{"compound": "monoclinic Zn-Pd compound ZnPd(31-1) surface", "space_group": "P2/m", "method": "ML-r2SCAN meta-GGA", "work function Φ [eV]": 4.64}